{"formula": "YRh₂ (111)/KAlF₄ (001) junction", "xc": "ML-r2SCAN+rVV10", "remark": "this method failed a lab check", "ideal work of separation (W_sep) [J/m2]": 0.7}
{"formula": "H-terminated diamond (111) contacted by YRh", "xc": "ML-DFT-r2SCAN", "interface energy [J/m2]": 0.1}
{"formula": "Pd₄PrTe₂", "sg": "#136", "case": "(001) slab", "xc": "ML-DFT-r2SCAN", "electron work function [eV]": 3.9}
{"formula": "Ca₁₂NNbV₁₄W₂₈", "sg": "#156", "xc": "ML-DFT-r2SCAN", "estimated electronic band gap [eV]": 0.0}